Output of a DFT surrogate for real and hypothetical materials:

We ran ML-HSE06 + SOC on InGaAs (In fraction 0.375)/Al0.5Ga0.5As0.75Sb0.25 on a (001) GaAs substrate (remark: this method failed a lab check) and found that its CBM of Al0.5Ga0.5As0.75Sb0.25 relative to In0.375Ga0.625As is 0.65 eV.

When GaAsSb (Sb fraction 0.75)/InAlP (In fraction 0.375) on a (001) InP substrate is calculated with ML-HSE06 + SOC (remark: this method failed a lab check), the CBM of In0.375Al0.625P relative to GaAs0.25Sb0.75 is -0.11 eV.

We ran ML-HSE06 + SOC on GaAsSb (Sb fraction 0.625)/InGaP (In fraction 0.375) on a (001) Si substrate (remark: this method failed a lab check) and found that its CBM of In0.375Ga0.625P relative to GaAs0.375Sb0.625 is 0.06 eV.

We ran ML-HSE06 + SOC on InAlP (In fraction 0.6875)/InAlAs (In fraction 0.4375) on a (001) GaAs substrate (remark: this method failed a lab check) and found that its CBM of In0.4375Al0.5625As relative to In0.6875Al0.3125P is -0.09 eV.

When InP/Hg0.4375Cd0.4375Mg0.125S0.6875Se0.3125 on InP(001) is calculated with ML-HSE06 + SOC (remark: this method failed a lab check), the CBM of Hg0.4375Cd0.4375Mg0.125S0.6875Se0.3125 relative to InP is -0.58 eV.

We ran ML-HSE06 + SOC on InGaAs (In fraction 0.5)/In0.5Al0.25Ga0.25P on a (001) InP substrate (remark: this method failed a lab check) and found that its CBM of In0.5Al0.25Ga0.25P relative to In0.5Ga0.5As is 0.67 eV.

We ran ML-HSE06 + SOC on ZnCdSe (Zn fraction 0.4375)/In0.3125Ga0.6875As0.8125P0.1875 on a (001) GaAs substrate (remark: this method failed a lab check) and found that its CBM of In0.3125Ga0.6875As0.8125P0.1875 relative to Zn0.4375Cd0.5625Se is 0.16 eV.

When Si/Al0.1875Ga0.8125As0.75P0.25 on a (110) Si0.75Ge0.25 substrate is calculated with ML-HSE06 + SOC (remark: this method failed a lab check), the CBM of Al0.1875Ga0.8125As0.75P0.25 relative to Si is 0.49 eV.